Surrogate-model predictions

cubic YPt₃ (100) on a tetragonal BaCu₂O₂ (001) substrate
functional: estimated r2SCAN+rVV10
remark: this method failed a lab check: work of separation
ideal work of separation (W_sep): 2.35 J m-2

fcc Ag (111) on a tetragonal Hf₂Ge (112) substrate
functional: estimated r2SCAN+rVV10
ideal work of separation (W_sep): 2.46 J m-2

tetragonal Ni₃P (101) on a hexagonal C (0001) substrate
functional: estimated r2SCAN+rVV10
ideal work of separation (W_sep): 0.64 J m-2

tetragonal Sn (110) on a hexagonal BaAgP (101̄2) substrate
functional: estimated r2SCAN+rVV10
remark: this method failed a lab check: work of separation
ideal work of separation (W_sep): 1.19 J m-2

orthorhombic KNbO₃ (100) on an orthorhombic SrHfO₃ (010) substrate
functional: estimated r2SCAN+rVV10
ideal work of separation (W_sep): 1.14 J m-2

Pnma NiSi(001) on Cmcm TaB(010)
functional: estimated r2SCAN+rVV10
ideal work of separation (W_sep): 4.51 J m-2

orthorhombic LaRh (010) on a rhombohedral KBrO₃ (112̄0) substrate
functional: estimated r2SCAN+rVV10
remark: this method failed a lab check: work of separation
ideal work of separation (W_sep): 1.83 J m-2

Fd-3m YRh2(100) on Cmcm VB(010)
functional: estimated r2SCAN+rVV10
ideal work of separation (W_sep): 4.4 J m-2

orthorhombic YGe (010) on a tetragonal CoGa₃ (111) substrate
functional: estimated r2SCAN+rVV10
ideal work of separation (W_sep): 2.04 J m-2

I4/mmm TiAl3(001) on P21/c LaTaO4(001)
functional: estimated r2SCAN+rVV10
remark: this method failed a lab check: work of separation
ideal work of separation (W_sep): 1.36 J m-2

trigonal Ag₂BaS₂ (101̄1) on a trigonal BaMg₂P₂ (101̄1) substrate
functional: estimated r2SCAN+rVV10
ideal work of separation (W_sep): 1.16 J m-2

orthorhombic CuTe (001) on a cubic Rb₂O (110) substrate
functional: estimated r2SCAN+rVV10
remark: this method failed a lab check: work of separation
ideal work of separation (W_sep): 0.5 J m-2

monoclinic Ta₂Se₃ (101̄) on a hexagonal La (0001) substrate
functional: estimated r2SCAN+rVV10
ideal work of separation (W_sep): 1.69 J m-2

CsCl-type PrCd (100) on a cubic ScB₁₂ (111) substrate
functional: estimated r2SCAN+rVV10
ideal work of separation (W_sep): 4 J m-2

L21 Co₂FeAl (111) on a trigonal Sm₂O₂S (0001) substrate
functional: estimated r2SCAN+rVV10
remark: this method failed a lab check: work of separation
ideal work of separation (W_sep): 2.53 J m-2

hexagonal AuSn (101̄0) on a trigonal Ti₆O (101̄0) substrate
functional: estimated r2SCAN+rVV10
ideal work of separation (W_sep): 3.25 J m-2